Estimates for ideal, clean interfaces

[ML-estimated r2SCAN+rVV10] face-centered cubic Rh (111) with a FeSi-type PdGa (100) overlayer: work of separation per unit area = 3.47 J/m2
[ML-estimated r2SCAN+rVV10] TiO₂ (110) [P4₂/mnm] with a cubic CoSi₂ (110) overlayer (remark: this method failed a lab check: work of separation): work of separation per unit area = 1.37 J/m2
[ML-estimated r2SCAN+rVV10] cubic BaMoO₃ (100) with a monoclinic HfTe₃ (001) overlayer: work of separation per unit area = 1.18 J/m2
[ML-estimated r2SCAN+rVV10] Co (0001) bonded to Al-terminated Ti₃AlC₂ (0001) (remark: this method has passed no lab check, and failed one on pairs that react): interface separation energy = 3.82 J/m2
[ML-estimated r2SCAN+rVV10] Ni (111) bonded to HfN (110) (remark: this method has passed no lab check, and failed one on pairs that react): interface separation energy = 3.89 J/m2
[ML-estimated r2SCAN+rVV10] trigonal SiO₂ (011̄1) with a chalcopyrite CuAlTe₂ (110) overlayer: work of separation per unit area = 1.15 J/m2
[ML-estimated r2SCAN+rVV10] hexagonal BN (0001) with a cubic ScN (100) overlayer: work of separation per unit area = 0.33 J/m2
[ML-estimated r2SCAN+rVV10] rhombohedral CaCN₂ (011̄2) with a MgCu2-type YPt₂ (110) overlayer (remark: this method failed a lab check: work of separation): work of separation per unit area = 1.12 J/m2
[ML-estimated r2SCAN+rVV10] orthorhombic Ag₃AsS₄ (010) with a wurtzite-stannite Cu₂HgSiSe₄ (010) overlayer: work of separation per unit area = 0.68 J/m2
[ML-estimated r2SCAN+rVV10] D8m W₅Si₃ (101) with a hexagonal Ta₂GaC (0001) overlayer: work of separation per unit area = 5.03 J/m2
[ML-estimated r2SCAN+rVV10] P4132 Mo3Al2C(100) on Fm-3m Au(110): work of separation per unit area = 3.11 J/m2
[ML-estimated r2SCAN+rVV10] hexagonal Dy (0001) with a hexagonal Ho (0001) overlayer: work of separation per unit area = 2.39 J/m2
[ML-estimated r2SCAN+rVV10] tetragonal BaO₂ (001) with a tetragonal RbN₃ (001) overlayer: work of separation per unit area = 0.36 J/m2
[ML-estimated r2SCAN+rVV10] cubic InP (100) with an orthorhombic CuTe (001) overlayer (remark: this method failed a lab check: work of separation): work of separation per unit area = 0.42 J/m2
[ML-estimated r2SCAN+rVV10] orthorhombic YF₃ (111) with a hexagonal Pd₂Ge (112̄1) overlayer (remark: this method failed a lab check: work of separation): work of separation per unit area = 0.52 J/m2
[ML-estimated r2SCAN+rVV10] P63/mmc Co(10-11) on R-3m Bi(01-12): work of separation per unit area = 2.35 J/m2
[ML-estimated r2SCAN+rVV10] orthorhombic Gd₃NbO₇ (010) with a cubic RbBr (100) overlayer: work of separation per unit area = 0.53 J/m2
[ML-estimated r2SCAN+rVV10] monoclinic Bi₂In₄S₉ (100) with a rhombohedral Ni₃S₂ (101̄1) overlayer (remark: this method failed a lab check: work of separation): work of separation per unit area = 0.6 J/m2
[ML-estimated r2SCAN+rVV10] P4/nmm LaCuOS(102) on I-42d ZnGeAs2(110): work of separation per unit area = 0.96 J/m2
[ML-estimated r2SCAN+rVV10] tetragonal Hf₃Ge₂ (100) with a hexagonal Ti (0001) overlayer: work of separation per unit area = 3.99 J/m2
[ML-estimated r2SCAN+rVV10] body-centered cubic K (111) with a trigonal Sb₂Te (0001) overlayer: work of separation per unit area = 0.91 J/m2
[ML-estimated r2SCAN+rVV10] Fm-3m Pb(100) on I4/mmm Gd2BiO2(001): work of separation per unit area = 1.47 J/m2
[ML-estimated r2SCAN+rVV10] cubic LaNi₂ (110) with a cubic Laves phase MgCu₂ (110) overlayer: work of separation per unit area = 3.16 J/m2
[ML-estimated r2SCAN+rVV10] β-ZrMo₂O₈ (001) with a hexagonal NbN (101̄1) overlayer (remark: this method failed a lab check: work of separation): work of separation per unit area = 3.17 J/m2
[ML-estimated r2SCAN+rVV10] tetragonal CuGaSe₂ (103) with a tetragonal CoPt (100) overlayer (remark: this method failed a lab check: work of separation): work of separation per unit area = 2.27 J/m2
[ML-estimated r2SCAN+rVV10] cubic Rb₂O (111) with an orthorhombic FeAl₃Si₂ (110) overlayer (remark: this method failed a lab check: work of separation): work of separation per unit area = 0.49 J/m2
[ML-estimated r2SCAN+rVV10] hexagonal Be (0001) with a hexagonal WB₂ (101̄2) overlayer: work of separation per unit area = 3.06 J/m2
[ML-estimated r2SCAN+rVV10] anosovite-type Ta₃N₅ (023) with a hexagonal NiSb (101̄1) overlayer (remark: this method failed a lab check: work of separation): work of separation per unit area = 1.72 J/m2
[ML-estimated r2SCAN+rVV10] Fd-3m SrPd2(100) on Fd-3m ZnAl2O4(110) (remark: this method failed a lab check: work of separation): work of separation per unit area = 1.48 J/m2
[ML-estimated r2SCAN+rVV10] Fm-3m Yb(111) on Fm-3m Au(100): work of separation per unit area = 3.01 J/m2
[ML-estimated r2SCAN+rVV10] cubic LaRu₂ (111) with a D8m W₅Si₃ (101) overlayer: work of separation per unit area = 3.7 J/m2
[ML-estimated r2SCAN+rVV10] cubic perovskite RbCaF₃ (110) with a monoclinic Ni₅Ge₃ (100) overlayer (remark: this method failed a lab check: work of separation): work of separation per unit area = 0.7 J/m2